ML-r2SCAN with HSE06 band edges predicts that Nb₆C₅ on top of β-Ga₂O₃(2̄01) (remark: this method failed a lab check) has a hole barrier of 4.30 eV.
ML-HSE06 hybrid DFT predicts that TiSnO₃ (R3̄) has a birefringence of 0.175.
ML-r2SCAN meta-GGA predicts that SrZnO₂ (Pna2₁) has a largest clamped film e31f of 2.93 C/m².
ML-r2SCAN meta-GGA gives WIr2Al (C2/m) a reflectance (633 nm) of 53.0 %.
ML-r2SCAN meta-GGA predicts that a (2 1 1)-oriented surface of Rh₂Mn (I4/mcm) has a tensile surface stress averaged over directions of 1.87 N/m.
ML-r2SCAN+rVV10 predicts that C₁₀H₆N₄O₄S₂ (P2₁/c) has a hole density of states mass of 5.9 m_e.
ML-r2SCAN meta-GGA predicts that Sr₅GdGaCoGe₃ (P4/nmm) has a density of 4.88 g/cm³.
ML-r2SCAN meta-GGA predicts that MnPt₃Te₈ (C2/m) has a hydrostatic bulk modulus of 40 GPa.